These calculated values have been blurred a little, so none is exact.

For the 2D heterostructure ZrSeS/W0.5Mo0.5Se2, the CBM of ZrSeS relative to Mo0.5W0.5Se2 expected from approximate r2SCAN+rVV10 with HSE06 band edges is about -1.00 eV.
Evaluating the CBM of BiTeCl relative to MoS2 for the 2D heterostructure bismuth tellurochloride/molybdenum disulfide with approximate r2SCAN+rVV10 with HSE06 band edges gives about -1.52 eV.
This section concerns the 2D heterostructure PtTeSe/HfSeS, whose CBM of PtTeSe relative to HfSeS in approximate r2SCAN+rVV10 with HSE06 band edges is about 0.4 eV.
Evaluating the CBM of MoS2 relative to GaSe for the 2D heterostructure molybdenum disulfide/gallium selenide with approximate r2SCAN+rVV10 with HSE06 band edges gives -0.51 eV.
Our approximate r2SCAN+rVV10 with HSE06 band edges estimate of the CBM of HfSe2 relative to BiTeI for the 2D heterostructure hafnium diselenide/bismuth telluroiodide is 0.3 eV.
The approximate r2SCAN+rVV10 with HSE06 band edges prediction for the CBM of PbI2 relative to Sb2Te3 of the 2D heterostructure lead iodide/antimony telluride is about 0.5 eV.
Our approximate r2SCAN+rVV10 with HSE06 band edges estimate of the CBM of BiTeCl relative to In2Se3-oct for BiTeCl on In2Se3-oct is -0.45 eV.
The approximate r2SCAN+rVV10 with HSE06 band edges value of the CBM of HfNBr relative to BiTeCl for the 2D heterostructure hafnium nitride bromide/bismuth tellurochloride is about 0.99 eV.
Result for the 2D heterostructure palladium diselenide/platinum diselenide, approximate r2SCAN+rVV10 with HSE06 band edges level, CBM of PdSe2 relative to PtSe2: about 0.26 eV.
The CBM of PtSeS relative to MoTeSe obtained with approximate r2SCAN+rVV10 with HSE06 band edges for the 2D heterostructure PtSeS/MoTeSe is -0.44 eV.
What does approximate r2SCAN+rVV10 with HSE06 band edges give for the CBM of YOI relative to MoTe2 of the 2D heterostructure yttrium oxyiodide/molybdenum ditelluride? about 1.27 eV.
In this work, the CBM of PtSeS relative to WSi2N4 for PtSeS on WSi2N4 at the approximate r2SCAN+rVV10 with HSE06 band edges level is about -1.6 eV.
The CBM of Bi2Se3 relative to PbI2 for the 2D heterostructure bismuth selenide/lead iodide, according to approximate r2SCAN+rVV10 with HSE06 band edges, is -1.2 eV.
Note that the approximate r2SCAN+rVV10 with HSE06 band edges CBM of PdSe2 relative to ZrS2 for PdSe2 on ZrS2 is 0.76 eV.
